ML estimates for real and hypothetical materials:

[ML-RPBE] V3S4 in P63/m, (12-30) surface: energy of hydrogen adsorption with the revised Perdew–Burke–Ernzerhof (RPBE) functional = -0.11 eV
[ML-r2SCAN meta-GGA] PtPd3Mn20 (1 3 1) surface in Cmmm: ΔE_ads(NH3) at the r²SCAN level = -0.91 eV
[ML-r2SCAN meta-GGA] SnAg8 (1 0 5) surface in I4/mmm: E_ads(O) from r2SCAN = 1.28 eV
[ML-RPBE] bct Pa (1 1 0) surface: energy of hydrogen adsorption with the revised Perdew–Burke–Ernzerhof (RPBE) functional = -0.38 eV
[ML-RPBE] Ag6Mg5 (1 0 3) surface in Immm: energy of hydrogen adsorption with the revised Perdew–Burke–Ernzerhof (RPBE) functional = 0.06 eV
[an ML model of the study of adsorption in HSE06 (starting from r²SCAN's structures)] Zr6Co11Si3Ni2B2 (0 1 -1) surface in P1: HSE06-calculated oxygen adsorption energy ΔE_O = -2.12 eV
[ML-RPBE] Nb2MoTe4 in P21/m, (001) surface: energy of hydrogen adsorption with the revised Perdew–Burke–Ernzerhof (RPBE) functional = 0.01 eV
[an ML model of the study of adsorption in HSE06+D4 (starting from r²SCAN's structures)] W3Hf (0001) surface in P6_3/mmc: energy change on hydrogen adsorption using the HSE06 hybrid functional with Grimme's D4 dispersion = -1.19 eV
[an ML model of the study of adsorption in HSE06+D4 (starting from r²SCAN's structures)] Al2La2CdO7 (0 0 1) surface in I4/mmm: energy change on fluorine adsorption using the HSE06 hybrid functional with Grimme's D4 dispersion = 1.18 eV
[ML-BEEF-vdW, on RPBE's structures] Mn7Mo9P6 (1 0 -1) surface in C2/m: BEEF-vdW chlorine adsorption energy E_ads = -1.77 eV
[an ML model of the study of adsorption in HSE06 (starting from r²SCAN+rVV10's structures)] InGa2As3 (0 1 0) surface in Pmn2_1: HSE06-calculated oxygen adsorption energy ΔE_O = 1.59 eV
[an ML model of the study of adsorption in HSE06+D4 (starting from r²SCAN's structures)] CoRu8 in I4/mmm, (210) surface: energy change on hydrogen adsorption using the HSE06 hybrid functional with Grimme's D4 dispersion = -0.86 eV
[ML-RPBE] Ho3NdS6 (0 0 1) surface in P2_1/m: energy of nitrogen adsorption with the revised Perdew–Burke–Ernzerhof (RPBE) functional = 1.55 eV
[an ML model of the study of adsorption in HSE06 (starting from r²SCAN's structures)] AlMn2Mo2 (1 1 1) surface in Cmmm: HSE06-calculated hydrogen adsorption energy ΔE_H = -0.91 eV
[an ML model of the study of adsorption in HSE06+D4 (starting from r²SCAN's structures)] Ir2GdSi2 (0 0 1) surface in I4/mmm: E_ads of CO (HSE06+D4) = -1.48 eV
[an ML model of the study of adsorption in HSE06 (starting from r²SCAN's structures)] Ni5Sc4Sr (1 1 0) surface in P4/mmm: CO adsorption energy (HSE06) = -2.31 eV
[ML-RPBE] Pd5Au6Sb in P4/mmm, (110) surface: CH3 adsorption energy using the revised PBE functional of Hammer, Hansen and Nørskov = 1.15 eV
[ML-RPBE] ordered SmAs0.5P1.5Ru2 (2 1 1) surface in I4/mmm: energy of hydrogen adsorption with the revised Perdew–Burke–Ernzerhof (RPBE) functional = -0.50 eV
[ML-RPBE] Cr2C in R-3m, (0001) surface: OH adsorption energy using the revised PBE functional of Hammer, Hansen and Nørskov = -1.30 eV
[ML-r2SCAN meta-GGA] Zn4CuS5 (0001) surface in P3m1: ΔE_ads(OH) at the r²SCAN level = 0.65 eV
[an ML model of the study of adsorption in HSE06 (starting from r²SCAN's structures)] Ti3CaSiP2O14 (1 0 0) surface in P2/c: CO adsorption energy (HSE06) = -0.32 eV
[ML-RPBE] Ti4Sc2BeLiN7 (10-14) surface in R3m: energy of hydrogen adsorption with the revised Perdew–Burke–Ernzerhof (RPBE) functional = -0.11 eV
[an ML model of the study of adsorption in HSE06 (starting from r²SCAN's structures)] Bi2Sr (0 0 1) surface in P2_1/m: CO adsorption energy (HSE06) = -0.27 eV
[ML-r2SCAN meta-GGA] YIrTi2 (0001) surface in P6_3/mmc: ΔE_ads(CO) at the r²SCAN level = -3.15 eV
[ML-RPBE] MgLaCa (0 1 1) surface in P2_1/c: CO adsorption energy using the revised PBE functional of Hammer, Hansen and Nørskov = -1.83 eV
[ML-RPBE] Ti4AuC2S in P-6m2, (0001) surface: OH adsorption energy using the revised PBE functional of Hammer, Hansen and Nørskov = -2.10 eV
[ML-r2SCAN meta-GGA] RhIrTe4 (1 0 0) surface in C2/m: E_ads(O) from r2SCAN = 1.64 eV
[an ML model of the study of adsorption in HSE06+D4 (starting from r²SCAN's structures)] TiPbO4 (0 0 1) surface in P2_12_12: energy change on hydrogen adsorption using the HSE06 hybrid functional with Grimme's D4 dispersion = -2.13 eV
[an ML model of the study of adsorption in HSE06+D4 (starting from r²SCAN's structures)] RhFeGe (1 0 1) surface in Pnma: E_ads of CO (HSE06+D4) = -1.97 eV
[ML-RPBE] NdMg2Al2 in P4/nmm, (112) surface: energy of hydrogen adsorption with the revised Perdew–Burke–Ernzerhof (RPBE) functional = -0.49 eV
[an ML model of the study of adsorption in HSE06 (starting from r²SCAN+rVV10's structures)] KPrTe2 (1 0 -1) surface in P2_1/c: CO adsorption energy (HSE06) = -0.37 eV
[ML-r2SCAN meta-GGA] Pr3Ni2Sn3Ge8Mo6 in P4/mmm, (101) surface: E_ads(N) from r2SCAN = -0.95 eV